# Learned estimates of DFT results for real and hypothetical materials (not first-principles results)

Compound	Symmetry	System	Functional	Remark	Result
Sr3Ti2Pd7	Cmcm	-	ML-DFT (r2SCAN)	-	shear modulus of elasticity 29.8 GPa
film of KCl(100) on Au2O3(010)	-	-	ML-r2SCAN+rVV10	this method failed a lab check	work of separation 0.82 J m⁻²
glassy Sb45Se32Te13Ge10	-	-	ML-r2SCAN+rVV10	a learned potential made the glass	ΔE_f -0.05 eV atom⁻¹
SrRh5Au7	Cmcm, No. 63	-	ML-DFT (r2SCAN)	-	estimated band-gap energy 0.00 eV
Pt2InP	P-4m2, No. 115	(112)-oriented surface	ML-DFT (r2SCAN)	-	specific surface energy 0.83 J m⁻²
Bi2NaNbO6	P2_1/c, No. 14	Cr_Nb	ML-r2SCAN with HSE06 band edges	further charges may be stable	(+1/0) donor level above the valence band 1.01 eV
MgC2	P43212	-	ML-hybrid DFT (HSE06)	-	optical dielectric constant 4.62
Ta3CuC	Cmcm	-	ML-DFT (r2SCAN)	without LO-TO splitting	maximum zone-center phonon frequency (no LO-TO splitting) 676 cm⁻¹
a-SiO2/a-HfO2 interface with P–Mg oxide interlayer (cation ratio 75:25)	-	-	ML-DFT (r2SCAN)	a learned potential made the glass; this method failed a lab check; the HfO2 is largely crystalline	gate threshold voltage shift -0.414 V
Ruddlesden-Popper Ca3Ti2O7	-	Mg_Ti	ML-r2SCAN with HSE06 band edges	further charges may be stable	(0/−1) acceptor level above the valence band 0.92 eV
Ga8Ti7SnO28	P1, No. 1	-	ML-hybrid DFT (HSE06)	-	estimated band-gap energy 5.15 eV
BaNiTeO6	P312, No. 149	-	ML-r2SCAN+U	-	estimated band-gap energy 1.80 eV
tysonite lanthanum trifluoride	P-3c1, No. 165	-	ML-r2SCAN+rVV10	-	shear modulus of elasticity 45.2 GPa
Al2Si2Pb4O13	C2/c, No. 15	-	ML-DFT (r2SCAN)	-	estimated band-gap energy 1.69 eV
ML Sb2Te3 supported on Nb(110)	-	-	ML-r2SCAN+rVV10 with HSE06 band edges	this method failed a lab check	electron barrier height -0.17 eV
Rh12V5O26(PO4)	C2, No. 5	-	ML-r2SCAN+U	-	estimated band-gap energy 0.67 eV
Nd3ErAl6Ga2Ni12	P321, No. 150	(0001)-oriented surface	ML-DFT (r2SCAN)	-	E_vac − E_F 3.19 eV
YInO3/SrSnO3 heterojunction, (001) orientation, at the in-plane lattice constant of SrTiO3	-	-	an ML model of a dielectric-dependent hybrid with spin–orbit coupling	this method failed a lab check	E_v(YInO3) - E_v(SrSnO3) 1.00 eV
CaIr2O4	Fd-3m, No. 227	Ca_i	ML-r2SCAN with HSE06 band edges	further charges may be stable	(+1/0) donor level above the valence band 1.69 eV
La3HfP5	P63/mcm	-	ML-DFT (r2SCAN)	-	plasma frequency ω_p 3.47 eV
Be9Si3Sb6P4	P-1, No. 2	Sb_i	ML-r2SCAN with HSE06 band edges	further charges may be stable	(0/−1) acceptor level above the valence band 0.68 eV
C10H8HgI2P2O2	C2/c, No. 15	-	ML-r2SCAN+rVV10	-	hole eff. mass 3.3 m0
CoAl(110) on MgF2(110) (rutile structure)	-	-	ML-r2SCAN+rVV10	this method failed a lab check	work of separation 0.53 J m⁻²
a-SiO2/a-HfO2 interface with Ho–Zr oxide interlayer (cation ratio 50:50)	-	-	ML-DFT (r2SCAN)	a learned potential made the glass; this method failed a lab check; the HfO2 is largely crystalline	gate threshold voltage shift -0.209 V
ZrRuSi/Si(111) Schottky junction, with interfacial Sc	-	-	ML-r2SCAN with HSE06 band edges	this method failed a lab check	electron barrier height 0.28 eV
TbHoInFeO6	P6_3cm, No. 185	-	ML-hybrid DFT (HSE06)	-	optical dielectric constant 4.12
Ag2HgTcF8	P2/m, No. 10	-	ML-DFT (r2SCAN)	-	hole eff. mass 6.2 m0
Sr0.5Pb0.5Hf0.25Ge0.75O3/YAl0.75In0.25O3 heterojunction, (001) orientation, at the in-plane lattice constant of Sr0.5Pb0.5Hf0.25Ge0.75O3	-	-	an ML model of a dielectric-dependent hybrid with spin–orbit coupling	this method failed a lab check	E_c(YAl0.75In0.25O3) - E_c(Sr0.5Pb0.5Hf0.25Ge0.75O3) 2.49 eV
ScNb3(PS4)6	R3, No. 146	-	ML-DFT (r2SCAN)	-	static dielectric constant 8.8
TlCoV4O8	R3m, No. 160	-	ML-DFT (r2SCAN)	-	compression modulus 148 GPa
Li4Mg5Ag6Ge5Te20	P6_3mc, No. 186	-	ML-hybrid DFT (HSE06)	-	estimated band-gap energy 1.13 eV
Ni2Si/AlGaN2(0001) Schottky junction	-	-	ML-DFT (r2SCAN)	-	specific interface energy γ_i 1.99 J m⁻²